Learned estimates of DFT results for real and hypothetical materials.

At the ML-r²SCAN+U level, the (100) surface plane of Mn(PO4)Ag (space group P-1, triclinic) shows an estimated surface bandgap E_g of 1.94 eV.

At the ML-r²SCAN level, the (01-18) surface plane of YBi7Sb8O32 (space group R-3m, rhombohedral) shows an estimated surface bandgap E_g of 2.06 eV.

At the ML-r²SCAN level, the (100) surface plane of BaAc2F8 (space group C2/m, monoclinic) shows an estimated surface bandgap E_g of 6.96 eV.

According to ML-r²SCAN, the (21-34) surface plane of La3AlO6 (space group R-3, rhombohedral) has an estimated surface bandgap E_g of 2.99 eV.

According to ML-r²SCAN+rVV10, the (10-2) surface plane of lanthanum sulfide (space group P21/m, monoclinic) has an estimated surface bandgap E_g of 1.58 eV.

According to ML-r²SCAN+U, the (001) surface plane of BaV2(La2O7)2 (space group P-1, triclinic) has an estimated surface bandgap E_g of 2.63 eV.

At the ML-r²SCAN level, the (010) surface plane of BaAu2GeS4 (space group C2221, orthorhombic) shows an estimated surface bandgap E_g of 1.17 eV.

At the ML-r²SCAN+rVV10 level, the (0001) surface plane of BeIn2Te2S2 (space group R-3m, rhombohedral) shows an estimated surface bandgap E_g of 1.49 eV.

According to ML-r²SCAN, the (001) surface plane of Li4Ca2SrSi2N6 (space group C2/m, monoclinic) has an estimated surface bandgap E_g of 1.82 eV.

At the ML-r²SCAN level, the (01-1) surface plane of CaTi3Cd4O11 (space group P-1, triclinic) shows an estimated surface bandgap E_g of 2.67 eV.

According to ML-r²SCAN, the (001) surface of CoSi3P3 (space group P21) has an estimated surface bandgap E_g of 0.63 eV.

At the ML-r²SCAN level, the (10-11) surface plane of EuAl2Si2O8 (space group P-3, trigonal) shows an estimated surface bandgap E_g of 1.01 eV.